Surrogate-model predictions

compound	functional	remark	W_sep [J/m^2]
YCuS2(100) (Pnma) covered by GeSe(100) (Pnma)	ML-estimated r²SCAN+rVV10	-	0.32
LiPd(0001) (P-6m2) covered by SrPd2(100) (Fd-3m)	ML-estimated r²SCAN+rVV10	-	2.11
ThN(111) (Fm-3m) covered by Ru(0001) (P63/mmc)	ML-estimated r²SCAN+rVV10	-	4.42
Ta2B(001) (I4/mcm) covered by Fe(110) (Im-3m)	ML-estimated r²SCAN+rVV10	-	5.09
Ra(110) (Im-3m) covered by Ru(10-11) (P63/mmc)	ML-estimated r²SCAN+rVV10	-	2.22
BaWO4(112) (I41/a) covered by ErMg(110) (Pm-3m)	ML-estimated r²SCAN+rVV10	this method failed a lab check: work of separation	1.39
AgInTe2(001) (I-42d) covered by Au(100) (Fm-3m)	ML-estimated r²SCAN+rVV10	this method failed a lab check: work of separation	1.54
Cmcm ScSi(010) on C2/c Bi2Se3O10(110)	ML-estimated r²SCAN+rVV10	this method failed a lab check: work of separation	2.45